A tellurium atom occupying a nitrogen lattice site in thorium nitride iodide (ThNI) (space group #129) was studied in ML-HSE06 (remark: further charges may be stable), where its trap level E$_t$ − E$_v$ (+/0) equals 3.10 eV.